# Approximate values from a learned model for materials that may not exist (not first-principles results)

Compound & Symmetry & Case & Functional & Remark & Result \\
\hline
La(111) on Ga2O3(01−12) (corundum structure) & - & - & ML-r2SCAN+rVV10 with HSE06 band edges & - & electron barrier 0.36 eV \\
crystalline OsW in contact with a-ZrO$_{2}$, interfacial oxygen 7 nm⁻² & - & - & ML-r²SCAN & a learned potential made the glass; this method failed a lab check & effective work function 4.86 eV \\
Au2Bi on Si(110) & - & - & ML-r²SCAN & - & interface energy 0.46 J/m² \\
Be$_{2}$GeOsO$_{6}$ & P$\bar{1}$ & (1 1 1) surface, from the bulk band edges & ML-HSE & - & ionization energy 6.33 eV \\